Rough figures, taken from calculations and perturbed at random

- rutile SnO2 [P42/mnm], Al on Sn's site next to Zn on Sn's site: approximate hybrid DFT (HSE06) (remark: the host may rearrange around Al_Sn–Zn_Sn(0)) binding energy of the complex (neutral defects, energy released on pairing) 2.03 eV
- β-Ga2O3 [C2/m], F on O's site next to interstitial O: approximate hybrid DFT (HSE06) (remark: the host may rearrange around F_O–O_i(+2)) binding energy of the complex (F_O^• + O_i^• -> (F_O-O_i)^••, energy released on pairing) -0.11 eV
- wurtzite GaN, defect pair of interstitial lithium and manganese on the gallium site (Li_i–Mn_Ga): approximate hybrid DFT (HSE06) binding energy of the complex (Mn_Ga^× + Li_i^• -> (Mn_Ga-Li_i)^•, energy released on pairing) 0.45 eV
- baddeleyite (ZrO2), barium on the zirconium site (Ba_Zr): approximate hybrid DFT (HSE06) (remark: the host may rearrange around Ba_Zr(+2); the host may rearrange around Ba_Zr(+1); a lower state of Ba_Zr(+1) may be missing; a lower state of Ba_Zr(+2) may be missing) (1+/2+) double donor level above the valence band 0.67 eV